Estimated by a model fitted to DFT

Formula, Functional, Ideal work of separation (W_sep) [J/m^2]
Pm-3m Pd3Sn(100) on Fddd TiSi2(010), ML-estimated r2SCAN+rVV10, 3.78